compound & space group & functional & predicted band gap [eV] \\
\hline
ZnBi2As2Ru4O7 & P4/nmm & ML-HSE06 & 0.00 \\
KAgO2 & Pmmm & ML-HSE06 & 2.13 \\
Ba2SbBr & R-3m & ML-HSE06 & 1.45 \\
MnGa(AsS4)2 & C2/c & ML-HSE06 & 0.57 \\
ordered Ga1.5In0.5O3 & Pnnm & ML-HSE06 & 3.58 \\
BaSr4MoN4 & C2/c & ML-HSE06 & 0.00 \\
Ni2MnSe6 & C2/m & ML-HSE06 & 0.00 \\
C13H10F3NO2 & P-1 & ML-HSE06 & 3.84 \\